| Crystal | Space group | Functional | Predicted energy gap [eV] |
|---|---|---|---|
| Ag-Al compound Ag₃Al₇ | P1̄ | ML-DFT-r2SCAN | 0.00 |